| Formula | Space group | Case | Theory | Remark | Result |
|---|---|---|---|---|---|
| Al₃AsP₂ | P2₁, No. 4 | point defect V_P, growth conditions giving the lowest defect formation energy | ML-r²SCAN+rVV10 with HSE06 band edges | further charges may be stable | defect formation energy E^f for a mid-gap Fermi level 2.61 eV |
| GaYBa₂Te₅ | Cmc2₁, No. 36 | point defect Hᵢ, growth conditions giving the lowest defect formation energy | ML-r²SCAN+rVV10 with HSE06 band edges | further charges may be stable | defect formation energy E^f for a mid-gap Fermi level 1.34 eV |
| BaZnO2 | P3121 | Gd on Ba's site, in the growth that favours it most | ML-r²SCAN with HSE06 band edges | further charges may be stable | defect formation energy E^f for a mid-gap Fermi level -0.16 eV |
| gadolinium aluminate | Pnma, No. 62 | point defect Kᵢ | an ML model of the study of a defect (r²SCAN, against HSE06's band edges, with one trapped carrier's self-interaction removed) | further charges may be stable | defect formation enthalpy at mid-gap EF under the growth conditions most favourable to the defect 8.67 eV |
| Wadsley–Roth VNb₉O₂₅ | - | point defect La_V, growth conditions giving the lowest defect formation energy | ML-r²SCAN with HSE06 band edges | further charges may be stable | defect formation energy E^f for a mid-gap Fermi level 3.41 eV |
| Tm₃B₅O₁₂ | Pmna, No. 53 | point defect Mg_O, growth conditions giving the lowest defect formation energy | ML-r²SCAN with HSE06 band edges | further charges may be stable | defect formation energy E^f for a mid-gap Fermi level 4.39 eV |
| CaGaO(BO3) | Ccc2 | La on Ca's site, in the growth that favours it most | ML-r²SCAN with HSE06 band edges | further charges may be stable | defect formation energy E^f for a mid-gap Fermi level -0.49 eV |
| AlGa₃Sb₄ | P4̄3m, No. 215 | point defect Clᵢ, growth conditions giving the lowest defect formation energy | ML-r²SCAN+rVV10 with HSE06 band edges | further charges may be stable | defect formation energy E^f for a mid-gap Fermi level 2.84 eV |
| carbon dioxide phase I | - | point defect P_O | an ML model of the study of a defect (r²SCAN+rVV10, against HSE06's band edges) | further charges may be stable | defect formation enthalpy at mid-gap EF under the growth conditions most favourable to the defect 5.12 eV |
| Ca₃Ge₂As₄ | P2₁/c, No. 14 | point defect S_As, growth conditions giving the lowest defect formation energy | ML-r²SCAN with HSE06 band edges | further charges may be stable | defect formation energy E^f for a mid-gap Fermi level 0.93 eV |
| IrNdPbLiO₆ | P2₁, No. 4 | point defect V_Nd, growth conditions giving the lowest defect formation energy | ML-r²SCAN with HSE06 band edges | further charges may be stable | defect formation energy E^f for a mid-gap Fermi level 2.62 eV |
| Ga₃O₇P | R3m, No. 160 | point defect N_O, growth conditions giving the lowest defect formation energy | ML-r²SCAN with HSE06 band edges | further charges may be stable | defect formation energy E^f for a mid-gap Fermi level 2.08 eV |
| Sr3Ga3Hg3P8 | P-1 | La on Hg's site, in the growth that favours it most | ML-r²SCAN with HSE06 band edges | further charges may be stable | defect formation energy E^f for a mid-gap Fermi level 1.88 eV |
| yttrium disilicate | C2/m, No. 12 | point defect Hᵢ | an ML model of the study of a defect (r²SCAN, against HSE06's band edges, with one trapped carrier's self-interaction removed) | further charges may be stable | defect formation enthalpy at mid-gap EF under the growth conditions most favourable to the defect 1.20 eV |
| SnAg₂SrSe₄ | I222, No. 23 | point defect V_Sn, growth conditions giving the lowest defect formation energy | ML-r²SCAN+rVV10 with HSE06 band edges | further charges may be stable | defect formation energy E^f for a mid-gap Fermi level 0.38 eV |
| Al₃YN₄ | Cm, No. 8 | point defect C_N, growth conditions giving the lowest defect formation energy | ML-r²SCAN with HSE06 band edges | further charges may be stable | defect formation energy E^f for a mid-gap Fermi level 0.85 eV |
| AgAsSeO | Cc, No. 9 | point defect Se_O, growth conditions giving the lowest defect formation energy | ML-r²SCAN with HSE06 band edges | further charges may be stable | defect formation energy E^f for a mid-gap Fermi level 0.50 eV |
| Cd₃MgSe₄ | P4̄3m, No. 215 | point defect Fe_Mg, growth conditions giving the lowest defect formation energy | ML-r²SCAN+rVV10 with HSE06 band edges | further charges may be stable | defect formation energy E^f for a mid-gap Fermi level 0.19 eV |
| Cu2HgGeS4 | Pmn21 | interstitial P | an ML model of the study of a defect (r²SCAN, against HSE06's band edges) | further charges may be stable | defect formation enthalpy at mid-gap EF under the growth conditions most favourable to the defect 2.79 eV |
| Cu2MgSiSeS3 | Cm | O on Se's site, in the growth that favours it most | ML-r²SCAN with HSE06 band edges | further charges may be stable | defect formation energy E^f for a mid-gap Fermi level 1.53 eV |
| Cs₂H₆TeO₆Cl₂ | P2₁/c, No. 14 | point defect Cl_H, growth conditions giving the lowest defect formation energy | ML-r²SCAN with HSE06 band edges | further charges may be stable | defect formation energy E^f for a mid-gap Fermi level 1.51 eV |
| Bi₂Ca₄O | I4/mmm, No. 139 | point defect Cl_O, growth conditions giving the lowest defect formation energy | ML-r²SCAN+rVV10 with HSE06 band edges | further charges may be stable | defect formation energy E^f for a mid-gap Fermi level 0.56 eV |
| Ca3(AsO4)2 | R-3m | La on Ca's site, in the growth that favours it most | ML-r²SCAN with HSE06 band edges | further charges may be stable | defect formation energy E^f for a mid-gap Fermi level 0.10 eV |
| ZnMg₄O₅ | C2/m, No. 12 | point defect Al_Zn, growth conditions giving the lowest defect formation energy | ML-r²SCAN with HSE06 band edges | further charges may be stable | defect formation energy E^f for a mid-gap Fermi level -0.04 eV |